Surrogate-model predictions

## 4H-SiC (space group No. 186), defect pair of an In-on-Si substitution and vanadium at an interstitial site
ML-predicted hybrid DFT (HSE06) results
pair binding energy ((In_Si–vanadiumᵢ) (q = +1) from In_Si (q = -1) + vanadiumᵢ (q = +2), > 0 is attractive): 1.37 eV

## m-HfO₂, defect pair of a Mo-on-Hf substitution and a Si-on-Hf substitution
surrogate hybrid DFT (HSE06) results
pair binding energy ((Mo_Hf–Si_Hf) (q = 0) from Mo_Hf (q = 0) + Si_Hf (q = 0), > 0 is attractive): 0.1 eV

## corundum (Al₂O₃), defect pair of a Sn-on-Al substitution and vanadium at an interstitial site
ML-predicted hybrid DFT (HSE06) results
remark: shallow levels aren't counted
(2+/+) level's depth below the conduction band minimum: 3.34 eV